As4Ga2SiZn (space group I-4), neutral vacant As site (Va_As), As-rich | ML-r²SCAN | formation energy: 3.30 eV
silver niobium sulfide (Ag2Nb2S5) (space group P21/m) | ML-r2SCAN+rVV10 | shear modulus: 19.7 GPa